Estimates for ideal, clean interfaces

hexagonal Sc5Ge3(10-10) grown on hexagonal CuS(0001) / ML-predicted r2SCAN+rVV10 / work of separation: 3.7 J/m²
antifluorite Ir2P(100) grown on CuAu-I-type MnPt(001) / ML-predicted r2SCAN+rVV10 / work of separation: 6.29 J/m²
hexagonal Sr(0001) grown on cubic Pd3Sn(111) / ML-predicted r2SCAN+rVV10 / work of separation: 2.17 J/m²
antifluorite K2S(110) grown on tetragonal GeO2(100) / ML-predicted r2SCAN+rVV10 / work of separation: 0.56 J/m²
Nb(110) on CaO(001) (rock salt structure) / ML-predicted r2SCAN+rVV10 (remark: this method failed a lab check: a work of adhesion's change between two substrates) / work of separation: 1.13 J/m²
NiAl(110) on an IrSi(011) substrate / ML-predicted r2SCAN+rVV10 (remark: this method has passed no lab check, and failed one on pairs that react) / work of separation: 2.92 J/m²
antiperovskite Ti3AlC(100) grown on cubic Co2MnGa(110) / ML-predicted r2SCAN+rVV10 / work of separation: 4.06 J/m²
SiO2(001) [I-42d] grown on orthorhombic InOF(011) / ML-predicted r2SCAN+rVV10 / work of separation: 2.27 J/m²
tetragonal NiF2(100) grown on orthorhombic LaGaO3(100) / ML-predicted r2SCAN+rVV10 / work of separation: 1.8 J/m²
orthorhombic La2TiO5(100) grown on B1 NaI(110) / ML-predicted r2SCAN+rVV10 / work of separation: 0.61 J/m²
Pm-3m PrB6(111) on Pm-3m Ti3AlN(100) / ML-predicted r2SCAN+rVV10 / work of separation: 2.65 J/m²
hexagonal Ti(0001) grown on cubic Rb2S(111) / ML-predicted r2SCAN+rVV10 (remark: this method failed a lab check: work of separation) / work of separation: 0.69 J/m²
C2/m Pt3Si(11-1) on Im-3m Nb(100) / ML-predicted r2SCAN+rVV10 / work of separation: 4.71 J/m²
P4/mbm Ta3B2(100) on P63/mmc Ta4AlC3(0001) / ML-predicted r2SCAN+rVV10 / work of separation: 4.97 J/m²
Fm-3m TbAs(100) on Pm-3m ScRh3(100) / ML-predicted r2SCAN+rVV10 / work of separation: 3.04 J/m²
cubic HfN(100) grown on monoclinic CuNbO3(021) / ML-predicted r2SCAN+rVV10 (remark: this method failed a lab check: work of separation) / work of separation: 2.07 J/m²
Al(001) on a Nb-terminated NbB2(0001) substrate / ML-predicted r2SCAN+rVV10 (remark: this method has passed no lab check, and failed one on pairs that react) / work of separation: 4.4 J/m²
Fd-3m TiW(110) [bcc (110)] on P63/mmc Co(10-11) / ML-predicted r2SCAN+rVV10 / work of separation: 5.35 J/m²
tetragonal Hf2Si(001) grown on orthorhombic Rb2P3(001) / ML-predicted r2SCAN+rVV10 (remark: this method failed a lab check: work of separation) / work of separation: 0.53 J/m²
Fm-3m YB12(110) on Pm-3m Ti3AlC(110) / ML-predicted r2SCAN+rVV10 / work of separation: 6.04 J/m²
Fm-3m Co(100) on Fm-3m Rh(110) / ML-predicted r2SCAN+rVV10 / work of separation: 4.16 J/m²
CsCl-type ErMg(100) grown on rhombohedral Ti2O3(0001) / ML-predicted r2SCAN+rVV10 / work of separation: 2.81 J/m²
Fm-3m Pd(110) on P6/mmm BaAg5(0001) / ML-predicted r2SCAN+rVV10 / work of separation: 2.92 J/m²
hexagonal ZnO(0001)A grown on hexagonal Nd2O3(0001) / ML-predicted r2SCAN+rVV10 / work of separation: 2.55 J/m²